Learned estimates of DFT results for materials that may not exist (not simulated directly):

crystal, symmetry, functional, result
Ge₃PtSe₄Tb₈, #166, ML-r²SCAN, plasma energy ħω_p 2.1 eV
ScMgGa2, P42/nnm, ML-r²SCAN, plasma energy ħω_p 5.5 eV
LaMn₃Sn₃SrZn₃, #189, ML-r²SCAN, plasma energy ħω_p 2.1 eV
Au₂BaCaCu₂Ni₂, #160, ML-r²SCAN, plasma energy ħω_p 4.0 eV
AgBa₃Pt₃, #63, ML-r²SCAN, plasma energy ħω_p 2.4 eV
Ti6NbMo2, P-3m1, ML-r²SCAN, plasma energy ħω_p 3.4 eV
AlV9Zn4CuAu5, R-3m, ML-r²SCAN, plasma energy ħω_p 2.5 eV
Be₂Pd, #62, ML-r²SCAN, r2SCAN plasma frequency 5.4 eV
Nb₁₄SnZn, #123, ML-r²SCAN, plasma energy ħω_p 4.6 eV
La₄Mg₂S, #12, ML-r²SCAN, plasma energy ħω_p 2.3 eV
NbP₂Se₈Ta, #36, ML-r²SCAN+rVV10, plasma energy ħω_p 1.3 eV
Mo₆Ta₅Ti, #71, ML-r²SCAN, plasma energy ħω_p 7.1 eV